Estimated by a model fitted to DFT

1. CsCl-type TiTc(100) grown on inverse perovskite K$_{3}$AuO(110): ML-predicted r2SCAN+rVV10 (remark: this method failed a lab check: work of separation) work of separation 1.43 J/m²
2. P4/nmm Ta2Se(001) on Pm-3m HoMg(100): ML-predicted r2SCAN+rVV10 work of separation 1.63 J/m²
3. cubic BAs(110) grown on tetragonal KInTe$_{2}$(100): ML-predicted r2SCAN+rVV10 work of separation 0.5 J/m²
4. P42/mnm IrO2(100) on Pm-3n Nb3Au(110): ML-predicted r2SCAN+rVV10 work of separation 5.84 J/m²
5. tetragonal YSi$_{2}$(103) grown on cubic HgF$_{2}$(100): ML-predicted r2SCAN+rVV10 (remark: this method failed a lab check: work of separation) work of separation 2.81 J/m²
6. monoclinic NbTe$_{2}$(20$\bar{1}$) grown on rhombohedral RbPrSe$_{2}$(10$\bar{1}$4): ML-predicted r2SCAN+rVV10 (remark: this method failed a lab check: work of separation) work of separation 0.39 J/m²
7. rhombohedral B$_{6}$As(01$\bar{1}$2) grown on trigonal CaMg$_{2}$Bi$_{2}$(0001): ML-predicted r2SCAN+rVV10 work of separation 1.19 J/m²
8. cubic HfPdSn(100) grown on rhombohedral AgScO$_{2}$(01$\bar{1}$2): ML-predicted r2SCAN+rVV10 work of separation 1.97 J/m²
9. orthorhombic SrSn(010) grown on monoclinic MgMoO$_{4}$(110): ML-predicted r2SCAN+rVV10 (remark: this method failed a lab check: work of separation) work of separation 0.57 J/m²
10. P6/mmm NbAu2(10-11) on P42/mnm SnO2(101): ML-predicted r2SCAN+rVV10 (remark: this method failed a lab check: work of separation) work of separation 2.56 J/m²
11. orthorhombic Sr$_{3}$As$_{4}$(110) grown on cubic LaP(100): ML-predicted r2SCAN+rVV10 work of separation 0.9 J/m²
12. CrB-type NiB(010) grown on fcc Cu(110): ML-predicted r2SCAN+rVV10 work of separation 2.99 J/m²